Surrogate-model predictions for materials that may not exist (not calculations).

Q: What does ML-DFT (r2SCAN) give for WFe<sub>5</sub>Si (space group Amm2, #38)?
A: The density of electronic states at ε<sub>F</sub> is 0.569 per eV per atom.

Q: What does ML-DFT (r2SCAN) give for Y<sub>2</sub>Pt<sub>4</sub>AlSi<sub>3</sub> (space group P-4m2, #115)?
A: The density of electronic states at ε<sub>F</sub> is 0.476 per eV per atom.

Q: What does ML-DFT (r2SCAN) give for La<sub>2</sub>TiAu<sub>3</sub>Ge<sub>4</sub> (space group P-4m2, #115)?
A: The density of electronic states at ε<sub>F</sub> is 0.351 per eV per atom.

Q: What does ML-DFT (r2SCAN) give for SrYPd<sub>2</sub>In<sub>4</sub> (space group P4mm, #99)?
A: The density of electronic states at ε<sub>F</sub> is 0.451 per eV per atom.

Task: estimate the ML-DFT (r2SCAN) result for Sc3ZrN4 (space group R-3m).
Answer: density of electronic states at ε<sub>F</sub> 0.137 per eV per atom

Q: What does ML-DFT (r2SCAN) give for LaYPtGa (space group F-43m, #216)?
A: The density of electronic states at ε<sub>F</sub> is 0.615 per eV per atom.

Q: What does ML-DFT (r2SCAN) give for Sr<sub>4</sub>LaTa<sub>4</sub>RhN<sub>7</sub> (space group I-4m2, #119)?
A: The density of electronic states at ε<sub>F</sub> is 0.244 per eV per atom.

Task: estimate the ML-DFT (r2SCAN) result for Ca<sub>5</sub>YCuNi<sub>14</sub>Au (space group Amm2, #38).
Answer: density of electronic states at ε<sub>F</sub> 0.708 per eV per atom

Task: estimate the ML-DFT (r2SCAN) result for P3Pd4SeO16 (space group P-6).
Answer: density of electronic states at ε<sub>F</sub> 0.166 per eV per atom

Q: What does ML-DFT (r2SCAN) give for Y<sub>2</sub>Pt<sub>4</sub>GaSn<sub>3</sub> (space group P-4m2, #115)?
A: The density of electronic states at ε<sub>F</sub> is 0.491 per eV per atom.

Q: What does ML-DFT (r2SCAN) give for HfZrFe7Si4 (space group C2/m)?
A: The density of electronic states at ε<sub>F</sub> is 0.432 per eV per atom.

Q: What does ML-DFT (r2SCAN) give for MnPt<sub>3</sub>Au<sub>4</sub> (space group Pmma, #51)?
A: The density of electronic states at ε<sub>F</sub> is 0.393 per eV per atom.